# Properties predicted by machine learning for known or invented materials (not simulated directly)

We ran ML-r²SCAN on V4PtS7N4 (space group R3m) and found that its bulk elastic modulus is 51.6 GPa.
We ran ML-r²SCAN+rVV10 on ScRh3 (space group Pm-3m) and found that its bulk elastic modulus is 212 GPa.